Machine-learning estimates for possibly hypothetical materials (not simulated directly).

Crystal & Space group & Method & Plasma frequency [eV] \\
\hline
In$_{17}$Mg$_7$La$_4$ & C2/m, no. 12 & ML-r2SCAN meta-GGA & 3.41 \\